Estimated by a model fitted to DFT

1. bixbyite In2O3, Mg at a site normally held by In as a nearest neighbour of the Ba_In substitutional defect: estimated HSE06 neutral-state association energy 1.09 eV
2. wurtzite GaN [P63mc], Mn_Ga-P_N complex: estimated HSE06 binding energy of the pair in charge state 0 0.64 eV
3. α-quartz SiO2, scandium at a silicon site paired with substitutional zirconium on the silicon sublattice: ML-estimated HSE06 charge-conserving binding energy for Sc_Si(+1) + Zr_Si(0) → Sc_Si–Zr_Si(+1) 0.67 eV
4. α-Al2O3, As_O-H_i pair: surrogate HSE06 binding energy when E_F lies at mid-gap 1.97 eV
5. β-Si3N4, interstitial N atom and one Zn atom in place of a host Si atom side by side: estimated HSE06 binding energy (positive if they attract) (Fermi level at mid-gap) 0.5 eV
6. rutile SnO2, C_O-Ta_Sn complex: estimated HSE06 binding energy (positive if they attract) (C_O(+4) + Ta_Sn(+1) → C_O–Ta_Sn(+5)) -1.1 eV
7. 3C-SiC [F-43m], Sn on Si's site next to Zr on C's site: estimated HSE06 binding energy in the neutral charge state 0.05 eV
8. ferroelectric orthorhombic HfO2, complex of La on the Hf sublattice and one Sn atom in place of a host Hf atom at nearest-neighbour separation: ML-estimated HSE06 binding energy for all-neutral constituents 0.25 eV
9. wurtzite AlN, Mn_Al substitutional defect paired with Sn occupying one Al site at nearest-neighbour distance: ML-predicted HSE06 binding energy (positive if they attract) (Mn_Al(+2) + Sn_Al(+1) → Mn_Al–Sn_Al(+3)) -1.05 eV
10. silicon, Al on interstitial sites in the +3 charge state: estimated r2SCAN hopping barrier for long-range diffusion 1.02 eV
11. BeO [P63mc], Se_O–V_O pair, q = 0, wurtzite: ML-estimated HSE06 diffusion barrier 5.42 eV
12. hafnon, HfSiO4, Ta on Hf's site next to a vacancy of O: ML-predicted HSE06 binding energy of the pair in charge state +1 0.5 eV
13. diamond-cubic Ge [Fd-3m], Al on the Ge site next to O at a Ge site: ML-predicted HSE06 (remark: shallow levels aren't counted) ε(0/-1) − E_V 0.49 eV
14. cubic Sc2O3 [Ia-3], substitutional Si on the O site with one Lu atom in place of a host Sc atom as its nearest neighbour: estimated HSE06 charge-conserving binding energy for Lu_Sc(0) + Si_O(+6) → Lu_Sc–Si_O(+6) 0.05 eV
15. monoclinic ZrO2, Mg in place of one Zr atom paired with an extra, interstitial C atom: surrogate HSE06 binding energy evaluated at mid-gap 3.07 eV
16. cubic BN, Be substituting for B adjacent to Zr occupying one B site: surrogate HSE06 (remark: shallow levels aren't counted) transition level for 0/-1 relative to the VBM 5.37 eV